Output of a DFT surrogate for known or invented materials (not calculations):

ML-r²SCAN with HSE06 band edges gives Al vacancy in SrLu3AlSiO9 (P21/c) (in the growth that favours it most) (remark: further charges may be stable) a defect formation enthalpy with the Fermi energy at midgap of 2.18 eV.
ML-r²SCAN+rVV10 with HSE06 band edges gives Ge$_{\mathrm{P}}$ in Ba$_{3}$Sn$_{2}$P$_{4}$ (P2$_{1}$/c) (in the growth regime where the defect forms most readily) (remark: further charges may be stable) a defect formation enthalpy with the Fermi energy at midgap of 0.90 eV.
ML-r²SCAN+rVV10 with HSE06 band edges predicts that N$_{\mathrm{S}}$ in BaPoS$_{2}$ (Pm) (in the growth regime where the defect forms most readily) (remark: further charges may be stable) has a defect formation enthalpy with the Fermi energy at midgap of 3.65 eV.
ML-r²SCAN with HSE06 band edges predicts that N on O's site in AgSbO3 (Cmcm) (in the growth that favours it most) (remark: further charges may be stable) has a defect formation enthalpy with the Fermi energy at midgap of 4.05 eV.
ML-r²SCAN with HSE06 band edges predicts that P$_{\mathrm{O}}$ in Ag$_{3}$(NO$_{3}$)$_{2}$(N$_{3}$) (Cmc2$_{1}$) (in the growth regime where the defect forms most readily) (remark: further charges may be stable) has a defect formation enthalpy with the Fermi energy at midgap of 6.23 eV.
ML-r²SCAN+rVV10 with HSE06 band edges predicts that S$_{\mathrm{i}}$ in PtP$_{2}$S$_{6}$ (R3) (in the growth regime where the defect forms most readily) (remark: further charges may be stable) has a defect formation enthalpy with the Fermi energy at midgap of 1.22 eV.
an ML model of the study of a defect (r²SCAN+rVV10, against HSE06's band edges) predicts that H$_{\mathrm{i}}$ in NaLi$_{2}$LaBi$_{2}$ (P$\bar{3}$m1) (remark: further charges may be stable) has an E$_{f}$(defect) at E$_{F}$ = (E$_{V}$ + E$_{C}$)/2 for the most favorable chemical potentials of 0.96 eV.
ML-r²SCAN with HSE06 band edges predicts that Vac$_{\mathrm{Mg}}$ in K$_{2}$Mg$_{6}$Ge$_{4}$O$_{15}$ (P2/c) (in the growth regime where the defect forms most readily) (remark: further charges may be stable) has a defect formation enthalpy with the Fermi energy at midgap of 2.48 eV.